At the ML-HSE level, amorphous As46Se54 (remark: a learned potential made the glass) shows a predicted band gap E_g excluding band-tail states of 2.14 eV.

According to ML-r²SCAN, AgGaO2 (R-3m) has an orientation-averaged linear expansion coefficient α(300 K) of 8.0 ×10⁻⁶ K⁻¹.

According to ML-r2SCAN+rVV10 with HSE06 band edges, I4/mmm MoSi2(001) on Fd-3m MgAl2O4(100) (remark: this method failed a lab check) has a Schottky barrier height for electrons of 2.82 eV.

According to ML-r²SCAN, amorphous 73.9Ta₂O₅–20.9HfO₂–5.2SiO₂ (mol%) (remark: a learned potential made the glass) has a static relative permittivity of 17.9.

At the ML-r2SCAN with HSE06 band edges level, V3Rh on 3C-SiC(110) (remark: this method failed a lab check) shows a Schottky barrier height for electrons of 0.42 eV.

At the ML-r2SCAN+rVV10 level, Fr₂NbBr₅Cl (I4mm, no. 107) shows an average electron effective mass of 2.43 m0.

At the ML-r²SCAN level, YPd₃ on top of 4H-SiC(0001̄) shows an energy per unit interface area of 1.23 J/m2.

According to ML-HSE, ordered Rb₀.₅Li₀.₅AlH₄ (Cmc2₁, no. 36) has an optical dielectric constant of 2.71.

According to ML-r2SCAN+rVV10, Rb₄AuHCl₂ (I4mm, no. 107) has an average electron effective mass of 0.67 m0.

At the ML-r2SCAN+rVV10 level, P42/nmc HfO2(101) on Fm-3m BaF2(111) (remark: this method failed a lab check) shows a work of separation W_sep of 1.04 J/m2.

At the ML-r²SCAN level, Be₁₅CoS₁₆ (I4̄3m, no. 217) shows a heat of formation of -1.19 eV per atom.

At the ML-GGA-PBEsol level, NaAg₄Al₆ (P6̄m2, no. 187) shows a bulk resistivity at room temperature of 13.7 micro-ohm cm.

At the ML-r2SCAN+rVV10 level, amorphous Si50La27B23 oxynitride with 65% N (remark: a learned potential made the glass) shows a ρ of 4.03 g/cm3.

At the ML-r2SCAN+rVV10 with HSE06 band edges level, Hf substituting for Te (Hf_{Te}) in Cd₂SiAg₂Te₄S₂ (P4̄m2, no. 115) (at the defect's most favorable μ limit) (remark: further charges may be stable) shows a formation energy ΔE_f with the Fermi level at the center of the bandgap of 4.25 eV.

According to ML-r²SCAN, a neutral Se vacancy in ZnCdSe2 (I-42d) (Se-rich) has a ΔE_f of 3.17 eV.

According to ML-r2SCANh, Ba₂Mg₆YbS₉ (P3̄1m, no. 162) has a predicted band gap of 1.01 eV.